Rough figures, taken from calculations and perturbed at random

When a vacant Se site and the Zn vacancy side by side in zinc-blende ZnSe is calculated with approximate HSE06 (remark: the host may rearrange around v_Se–v_Zn(+2)), the E(+2/+1) − E_VBM is 0.86 eV.
We ran approximate HSE06 on Ti substituting for Zr beside a Si atom occupying a Zr site in monoclinic ZrO2 and found that its binding energy (positive if they attract) (Si_Zr(0) + Ti_Zr(0) → Si_Zr–Ti_Zr(0)) is 0.09 eV.